At the ML-DFT-r2SCAN level, tetragonal KTcTe4 (I41/a) shows a hole mass of 0.96 m_e.
According to ML-r2SCAN+rVV10, Si4P4F25 (Cm) has a hole mass of 13.8 m_e.
At the ML-DFT-r2SCAN level, monoclinic CsAsP2O8 (C2/m) shows a hole mass of 2.82 m_e.
At the ML-DFT-r2SCAN level, tetragonal Sc2Pd2InBi (I-42d) shows a hole mass of 0.58 m_e.
At the ML-r2SCAN+rVV10 level, hexagonal Cs4LaAc3S8 (P63/mmc) shows a hole mass of 2.20 m_e.
At the ML-r2SCAN+rVV10 level, C14H17La3O4 (P-1) shows a hole mass of 6.5 m_e.
According to ML-r2SCAN+U, triclinic Rb2MgF5 (P-1) has a hole mass of 13.5 m_e.
At the ML-r2SCAN+rVV10 level, Sr2ScAlSe5 (Cmc21) shows a hole mass of 1.10 m_e.
According to ML-r2SCAN+rVV10, monoclinic CsUSe2F (P21/m) has a hole mass of 5.5 m_e.
At the ML-r2SCAN+rVV10 level, monoclinic Rb3Cs4Cl8 (C2/m) shows a hole mass of 8.2 m_e.
According to ML-DFT-r2SCAN, hexagonal Ba7H12F2 (P-6) has a hole mass of 4.0 m_e.
According to ML-r2SCAN+rVV10, orthorhombic Na2TcOCl5 (Pnma) has a hole mass of 9.8 m_e.